Within ML-GW (G0W0 from HSE06), Ag₂HgGeO₃S (space group Cm, monoclinic) is found to have an estimated VBM–CBM gap of 1.4 eV.

rubidium indium diselenide (space group P4₁22, tetragonal) was studied in ML-DD-RSH-CAM with spin-orbit coupling, where its estimated VBM–CBM gap equals 3.3 eV.

Cu₂Sb₄SiBr₈ (space group P3m1, trigonal) was studied in ML-HSE06 hybrid DFT, where its estimated VBM–CBM gap equals 1.6 eV.

K₃LiGd₂Hg₂Cl₁₂ (space group P2₁3, cubic) was studied in ML-HSE06 hybrid DFT, where its estimated VBM–CBM gap equals 3.7 eV.

Within ML-HSE06 hybrid DFT, CaGdLuO4 (space group Imma) is found to have an estimated VBM–CBM gap of 5.2 eV.

Gd₈Nb₇VO₃₂ (space group C2, monoclinic) was studied in ML-HSE06 hybrid DFT, where its estimated VBM–CBM gap equals 4.7 eV.

Within ML-HSE06 hybrid DFT, indium arsenate (space group P2/c, monoclinic) is found to have an estimated VBM–CBM gap of 3.2 eV.

Within ML-HSE06 hybrid DFT, C28H28O2P2 (space group P-1) is found to have an estimated VBM–CBM gap of 4.1 eV.

Within ML-HSE06 hybrid DFT, CsAuThTe₃ (space group Cmcm, orthorhombic) is found to have an estimated VBM–CBM gap of 1.7 eV.

Within ML-HSE06 hybrid DFT, AgK₂NbS₄ (space group I4/mmm, tetragonal) is found to have an estimated VBM–CBM gap of 2.5 eV.

Within ML-HSE06 hybrid DFT, LaMgO₃ (space group P2₁/m, monoclinic) is found to have an estimated VBM–CBM gap of 3.7 eV.

BaCaMgH₆ (space group R3, rhombohedral) was studied in ML-DD-RSH-CAM with spin-orbit coupling, where its estimated VBM–CBM gap equals 4.8 eV.